Surrogate-model predictions

Within estimated r²SCAN+rVV10, R-3c NdAlO3(10-14) on Fm-3m LiCl(100) is found to have a separation work of 0.6 J/m^2. Fm-3m VN(100) on I4/mmm WSi2(001) was studied in estimated r²SCAN+rVV10, where its separation work equals 2 J/m^2. Within estimated r²SCAN+rVV10, cubic YPt₃(110) on a tetragonal Zr₃Te(110) substrate is found to have a separation work of 5.9 J/m^2. Within estimated r²SCAN+rVV10, Pm-3m TbZn(111) on F-43m AlSb(111)B (remark: this method failed a lab check: work of separation) is found to have a separation work of 2.4 J/m^2. titanium disilicide (021) (Cmcm) on a cubic Laves phase ZrW₂(110) substrate was studied in estimated r²SCAN+rVV10, where its separation work equals 4.7 J/m^2. Pm-3m Pd3Sn(110) on I-42d CuAlS2(101) was studied in estimated r²SCAN+rVV10 (remark: this method failed a lab check: work of separation), where its separation work equals 1.5 J/m^2. α-ThSiO₄(100) on an orthorhombic Si₂CN₄(100) substrate was studied in estimated r²SCAN+rVV10, where its separation work equals 0.8 J/m^2. Within estimated r²SCAN+rVV10, bcc lithium(110) on a monoclinic lanthanum niobate (110) substrate (remark: this method failed a lab check: work of separation) is found to have a separation work of 1.2 J/m^2. Within estimated r²SCAN+rVV10, monoclinic hafnium triselenide (001) on a monoclinic indium niobate (110) substrate is found to have a separation work of 0.4 J/m^2. Within estimated r²SCAN+rVV10, tetragonal iron platinum (100) on an anti-ThCr2Si2-type Gd₂BiO₂(101) substrate is found to have a separation work of 2.6 J/m^2. Within estimated r²SCAN+rVV10, Cu3Au-type PaIr₃(100) on a L12 HfIr₃(110) substrate is found to have a separation work of 5.4 J/m^2. Within estimated r²SCAN+rVV10, hexagonal hafnium diboride (101̄1) on a hexagonal magnesium diboride (101̄0) substrate is found to have a separation work of 4 J/m^2.